Surrogate-model predictions

Q: What does ML-predicted HSE06 give for fluorine substituting for oxygen paired with niobium replacing a hafnium atom in baddeleyite-type HfO2?
A: The binding energy (positive if they attract) (F_O(-1) + Nb_Hf(-1) → F_O–Nb_Hf(-2)) is 0.27 eV.

Q: What does surrogate HSE06 give for carbon in place of one zirconium atom next to an Y_Zr substitution in monoclinic ZrO2 in P21/c?
A: The reaction energy gain for C_Zr(+1) + Y_Zr(0) → C_Zr–Y_Zr(+1) is 1.05 eV.

Q: What does ML-predicted HSE06 give for P occupying one O site in the first coordination shell of B at a site normally held by Ga in β-Ga2O3?
A: The neutral complex dissociation energy is 0.91 eV.

Task: estimate the surrogate HSE06 result for a fluorine interstitial paired with interstitial oxygen in α-quartz SiO2.
Answer: equilibrium binding energy at the valence band's top 0.52 eV

Task: estimate the ML-predicted HSE06 result for one La atom in place of a host Ga atom with a vacant N site as its nearest neighbour in wurtzite GaN in P63mc.
Answer: stabilization energy of the pair in La_Ga(0) + v_N(+2) → La_Ga–v_N(+2) 1.25 eV